Calculated results with some random noise added

crystal	system	functional	remark	result
beta-silicon nitride	boron–carbon defect pair (B_Si–C_N)	approximate HSE06 hybrid DFT	-	(2+/+) CTL above the VBM -0.06 eV
baddeleyite-type hafnium oxide	sulfur–sulfur defect pair (S_O–S_O)	approximate HSE06 hybrid DFT	a level of S_O–S_O may be missing	(2+/0) CTL above the VBM 2.23 eV
aluminum nitride	lithium–vacancy defect pair (Li_Al–V_N)	approximate HSE06 hybrid DFT	-	(+/0) CTL above the VBM 1.52 eV
4H-silicon carbide	boron–oxygen defect pair (B_C–O_i)	approximate HSE06 hybrid DFT	-	(2+/+) CTL above the VBM 0.39 eV